A fitted model's guesses for materials that may not exist

Calculations on Br on S's site in GaS (space group P-6m2) (in the growth that favours it most) with ML-r2SCAN+rVV10 with HSE06 band edges (remark: further charges may be stable) yield a defect formation energy E^f for a mid-gap Fermi level of 1.07 eV.

With an ML model of the study of a defect (r2SCAN, against HSE06's band edges, with one trapped carrier's self-interaction removed), we obtain for Si(Al) in alumotantite (AlTaO4) (remark: further charges may be stable) a defect formation energy at mid-gap under the most favorable growth conditions of -0.76 eV.

Calculations on H(O) in Ba1 Ga2 Ge2 O8 (space group P21/c) (at the chemical potential limit most favorable to the defect) with ML-r2SCAN with HSE06 band edges (remark: further charges may be stable) yield a defect formation energy E^f for a mid-gap Fermi level of 0.76 eV.

With ML-r2SCAN with HSE06 band edges, we obtain for Sr on Y's site in YLaO3 (space group P63cm) (in the growth that favours it most) (remark: further charges may be stable) a defect formation energy E^f for a mid-gap Fermi level of 0.15 eV.

With ML-r2SCAN with HSE06 band edges, we obtain for Ge(Cu) in As1 Cu1 Ga2 Se2 (space group I-4m2) (at the chemical potential limit most favorable to the defect) (remark: further charges may be stable) a defect formation energy E^f for a mid-gap Fermi level of 1.39 eV.

Calculations on C(i) in C6H11I3N2 (space group P-1) (at the chemical potential limit most favorable to the defect) with ML-r2SCAN with HSE06 band edges (remark: further charges may be stable) yield a defect formation energy E^f for a mid-gap Fermi level of 2.80 eV.

Calculations on O(i) in Ru1 Si1 (space group P213) with an ML model of the study of a defect (r2SCAN, against HSE06's band edges) (remark: further charges may be stable) yield a defect formation energy at mid-gap under the most favorable growth conditions of 4.11 eV.

With ML-r2SCAN with HSE06 band edges, we obtain for Si on P's site in IrP2 (space group P21/c) (in the growth that favours it most) (remark: further charges may be stable) a defect formation energy E^f for a mid-gap Fermi level of 0.52 eV.